Estimated by a model fitted to DFT

YOF (#166), Na_i migration, rhombohedral, 1+ charge state by ML-DFT-r2SCAN -> migration barrier 1.97 eV